# Machine-learning estimates for real and hypothetical materials

[ML-r2SCAN meta-GGA] monoclinic Ba6Sb2AsN (P21/c, no. 14), neutral vacancy on the barium sublattice, Ba-rich: E_f (unrelaxed) = 4.14 eV
[ML-r2SCAN meta-GGA] TaCu3 (I4/mmm), neutral Ta vacancy, Ta-rich: E_f (unrelaxed) = 2.06 eV
[ML-r2SCAN meta-GGA] Hf6Zr3N (R-3m), neutral Hf vacancy, Hf-rich: E_f (unrelaxed) = 3.16 eV
[ML-r2SCAN meta-GGA] orthorhombic Sc2Zn5B4 (Pbam, no. 55), neutral vacancy on the scandium sublattice, Sc-rich: E_f (unrelaxed) = 4.03 eV
[ML-r2SCAN meta-GGA] monoclinic Ti6Nb3Zn10W (P21, no. 4), neutral vacancy on the tungsten sublattice, W-rich: E_f (unrelaxed) = 2.18 eV
[ML-r2SCAN meta-GGA] Ba2ThPuO6 (P-1), neutral Th vacancy, Th-rich: E_f (unrelaxed) = 16.9 eV
[ML-r2SCAN meta-GGA] tetragonal SO2 (P41212, no. 92), neutral vacancy on the oxygen sublattice, O-rich: E_f (unrelaxed) = 2.20 eV
[ML-r2SCAN meta-GGA] orthorhombic HfNF (Pmmn, no. 59), neutral vacancy on the fluorine sublattice, F-rich: E_f (unrelaxed) = 6.2 eV
[ML-r2SCAN meta-GGA] rhombohedral Ag3NWO3 (R3c, no. 161), neutral vacancy on the oxygen sublattice, O-rich: E_f (unrelaxed) = 4.03 eV
[ML-r2SCAN meta-GGA] trigonal Li3NdSb2 (P-3m1, no. 164), neutral vacancy on the antimony sublattice, Sb-rich: E_f (unrelaxed) = 3.76 eV
[ML-r2SCAN meta-GGA] hexagonal Co3Al2Ge (P63/mmc, no. 194), neutral vacancy on the cobalt sublattice, Co-rich: E_f (unrelaxed) = 0.87 eV
[ML-r2SCAN meta-GGA] orthorhombic TiCoAs (Pnma, no. 62), neutral vacancy on the cobalt sublattice, Co-rich: E_f (unrelaxed) = 0.78 eV
[ML-r2SCAN meta-GGA] NiSiO3 (Pbca), neutral Ni vacancy, Ni-rich: E_f (unrelaxed) = 5.3 eV
[ML-r2SCAN+rVV10] tetragonal La2OS2 (P4/nmm, no. 129), neutral vacancy on the lanthanum sublattice, La-rich: E_f (unrelaxed) = 11.5 eV
[ML-r2SCAN meta-GGA] cubic Pt20Zn3B6 (Fm-3m, no. 225), neutral vacancy on the platinum sublattice, Pt-rich: E_f (unrelaxed) = 1.04 eV
[ML-r2SCAN meta-GGA] Sr2InO (Cmcm), neutral In vacancy, In-rich: E_f (unrelaxed) = 1.68 eV